lutetium gold silicide LuAuSi in P-6m2, (0001) slab
functional: ML-r2SCAN
r²SCAN ΔE_ads(O): -2.5 eV

Rh3AgMg4 intermetallic in P4/mmm
functional: ML-r2SCAN
B_0: 115 GPa